| crystal | theory | remark | electron barrier height [eV] |
|---|---|---|---|
| indium phosphide channel with an amorphous Sn₀.₇Ta₀.₃O₂.₁₅ dielectric | ML-r²SCAN with hybrid band edges | a learned potential made the glass; this method failed a lab check | 0.37 |
| amorphous Al0.6Ge0.4O1.7 on monolayer MoS2 | ML-r²SCAN with hybrid band edges | a learned potential made the glass; this method failed a lab check | 1.28 |
| gallium nitride channel with an amorphous Zn₀.₈Hf₀.₂O₁.₂ dielectric | ML-r²SCAN with hybrid band edges | a learned potential made the glass; this method failed a lab check | -0.03 |
| gallium nitride channel with an amorphous Sn₀.₆Sm₀.₄O₁.₈ dielectric | ML-r²SCAN with hybrid band edges | a learned potential made the glass; this method failed a lab check; 4f levels left out | -0.39 |